formula  method  remark  n-SBH [eV]
film of Pd<sub>13</sub>Te<sub>3</sub> (100) on rhombohedral In<sub>2</sub>O<sub>3</sub> (0001)  ML-r2SCAN+rVV10 with HSE06 band edges  this method failed a lab check  0.2
film of YRh<sub>2</sub> (110) on GaS (0001)  ML-r2SCAN+rVV10 with HSE06 band edges  this method failed a lab check  0.6
P-3m1 TiTe2(0001) on Pnma CaH2(100)  ML-r2SCAN+rVV10 with HSE06 band edges  this method failed a lab check  3.0
Im-3m Fe(110) on P63/mmc Mg3BN3(10-10)  ML-r2SCAN+rVV10 with HSE06 band edges  this method failed a lab check  1.0
film of Au (100) on Sc<sub>2</sub>Se<sub>3</sub> (111)  ML-r2SCAN+rVV10 with HSE06 band edges  this method failed a lab check  0.3
P6/mmm SrPd5(0001) on C2/m Lu2Si2O7(010)  ML-r2SCAN+rVV10 with HSE06 band edges  this method failed a lab check  3.2
film of CuAu (101) on GaSe (0001) [P6<sub>3</sub>/mmc]  ML-r2SCAN+rVV10 with HSE06 band edges  this method failed a lab check  0.5
film of MgAu (110) on Li<sub>2</sub>Te (111)  ML-r2SCAN+rVV10 with HSE06 band edges  this method failed a lab check  1.4
film of β-W (110) on SrCaSn (001)  ML-r2SCAN+rVV10 with HSE06 band edges  this method failed a lab check  0.4
film of SrHg (110) on rhombohedral Ga<sub>2</sub>O<sub>3</sub> (0001)  ML-r2SCAN+rVV10 with HSE06 band edges  this method failed a lab check  0.4
film of Pt (110) on AgIn<sub>5</sub>Se<sub>8</sub> (001), fit 2  ML-r2SCAN+rVV10 with HSE06 band edges  this method failed a lab check  0.4
film of MnBi (10-10) on InGaO<sub>3</sub> (0001), fit 4  ML-r2SCAN+rVV10 with HSE06 band edges  this method failed a lab check  -0.3
I4/mcm Nb5Si3(110) on Fm-3m NaCl(100)  ML-r2SCAN+rVV10 with HSE06 band edges  this method failed a lab check  1.4
film of CoPt (100) on Ge<sub>2</sub>As<sub>2</sub>Te<sub>5</sub> (0001)  ML-r2SCAN+rVV10 with HSE06 band edges  this method failed a lab check  0.1
I4/mcm Fe2B(101) on P-1 In4Sn3O12(001)  ML-r2SCAN+rVV10 with HSE06 band edges  this method failed a lab check  -0.4
film of V<sub>6</sub>Si<sub>5</sub> (110) on LaCuO<sub>2</sub> (01-12)  ML-r2SCAN+rVV10 with HSE06 band edges  this method failed a lab check  1.3
film of W<sub>5</sub>Si<sub>3</sub> (110) on AlSb (100)  ML-r2SCAN+rVV10 with HSE06 band edges  this method failed a lab check  1.1
film of LuS (100) on CS (100) [Fm-3m]  ML-r2SCAN+rVV10 with HSE06 band edges  this method failed a lab check  0.8
film of Nb<sub>3</sub>Pt (111) on KTbS<sub>2</sub> (10-14)  ML-r2SCAN+rVV10 with HSE06 band edges  this method failed a lab check; 4f levels left out  0.6
film of hexagonal C (0001) on CaMg<sub>2</sub>As<sub>2</sub> (0001), fit 3  ML-r2SCAN+rVV10 with HSE06 band edges  this method failed a lab check  2.0
film of Nb<sub>2</sub>Se (001) on K<sub>3</sub>P (0001)  ML-r2SCAN+rVV10 with HSE06 band edges  this method failed a lab check  0.3
film of Ir (100) on MgTe (10-10), fit 2  ML-r2SCAN+rVV10 with HSE06 band edges  this method failed a lab check  1.9
film of Cu (100) on Dy<sub>2</sub>O<sub>3</sub> (110)  ML-r2SCAN+rVV10 with HSE06 band edges  this method failed a lab check; 4f levels left out  2.1
Fm-3m ZrB12(110) on P-31m PbSb2O6(11-20)  ML-r2SCAN+rVV10 with HSE06 band edges  this method failed a lab check  0.7